Estimated by a model fitted to DFT

Task: estimate the ML-estimated HSE06 hybrid DFT result for vanadium in an interstitial position next to sodium in an interstitial position in diamond cubic elemental silicon in Fd$\bar{3}$m.
Answer: binding energy (positive if they attract) (Fermi level at the valence band's top) -0.5 eV